Surrogate-model predictions

ML-predicted HSE06 gives the (Ti_Hf–Mnᵢ) defect complex in ferroelectric orthorhombic HfO₂ (remark: shallow levels aren't counted) a (2-/3-) triple acceptor level above the valence band of 5.31 eV.